The numbers that follow are not calculations or measurements: all are machine-learned estimates of what the specified method would give. Some random noise has been added.

[surrogate HSE06] The defect-defect binding energy for Al occupying one Si site with substitutional S on the Si site as its nearest neighbour in SiGe, ordered as zinc blende (the real alloy is random) (remark: all defects neutral) is about 1.6 eV.
In surrogate r2SCAN, the segregation energy (best interface site versus semiconductor bulk, negative values favour pile-up) associated with a substitutional C atom at the interface between WGe2 and Si(110) (remark: an idealized interface) is -0.7 eV.
We report the surrogate r2SCAN segregation energy per dopant atom for an interface between HfZn2 (relaxed from COD 7221109) and Si(001) containing an extra Fe atom between lattice sites (remark: an idealized interface) as -2.55 eV.
The surrogate HSE06 value of the binding energy (separated minus paired, all defects neutral) for the Cl_O substitutional defect adjacent to the S_O substitutional defect in Al2O3 (R-3c) is about -0.7 eV.
What does surrogate HSE06 give for the pair dissociation energy (energy needed to split the neutral pair into isolated neutral defects) of substitutional B on the Zr site next to a single Cu interstitial in Hf0.5Zr0.5O2 in hafnia's polar orthorhombic form, with Hf and Zr in alternate (001) planes? 5.3 eV.
For the defect binding energy (pair and separate parts all uncharged, positive means bound) for SiGe, ordered as zinc blende (the real alloy is random) containing the Cd_Ge substitutional defect and the Sc_Ge substitutional defect as nearest neighbours, the surrogate HSE06 value is about 0.42 eV.
The value we adopt for the surrogate r2SCAN relaxed interfacial work of separation of Bi(0001)/FeB-type TiSi(210) with an amount of Mg equivalent to 0.88 ML between film and substrate (remark: not checked against measurements) is about 0.93 J/m².
